Surrogate-model predictions

Task: estimate the estimated HSE06 result for S on O's site next to Y on Zr's site in HfZrO4 [Pc] (an ordered alloy) (remark: shallow levels aren't counted).
Answer: transition level above valence band (+1/-1) 2.29 eV

Task: estimate the estimated HSE06 result for the nearest-neighbour pair of interstitial N and Te occupying one N site in 2H-AlN.
Answer: association energy for Te_N(+2) + N_i(+1) → Te_N–N_i(+3) 0.13 eV

Task: estimate the ML-predicted HSE06 result for the N_C-F_i pair in diamond.
Answer: complex binding energy with E_F at the valence band's top 2.24 eV

Q: What does estimated HSE06 give for As on Si's site next to In on Si's site in 4H-SiC (remark: shallow levels aren't counted)?
A: The (+1/0) level measured from the valence band maximum is 0.02 eV.